# Values estimated by a neural network for possibly hypothetical materials (not first-principles results)

[an ML model of a learned potential] a-Si36As19Se33S12 (at.%): density = 3.1 g/cm³
[an ML model of a learned potential] a-Si0.79La0.21O1.197N0.465: density = 3.5 g/cm³
[an ML model of a learned potential] a-Ge13As62Te25 (at.%): density = 4.9 g/cm³
[an ML model of a learned potential] a-Ga15Ge23Sb5Te34S23 (at.%): density = 4.8 g/cm³